Rough figures, taken from calculations and perturbed at random

- low quartz (silica), F(O)–F(i): approximate DFT-HSE06 (remark: F_i can rearrange into a lower defect) association energy (positive means attraction) for F(O)[-] + F(i)[-] -> (F(O)-F(i))[2-] 0 eV
- β-gallium oxide, F(O)–Sn(Ga): approximate DFT-HSE06 association energy (positive means attraction) for F(O)[+] + Sn(Ga)[+] -> (F(O)-Sn(Ga))[2+] -0.64 eV